Approximate values from a learned model for materials that may not exist:

Task: estimate the ML-r2SCAN result for Sr5Ag5Zn2 in C2.
Answer: predicted E_gap 0.00 eV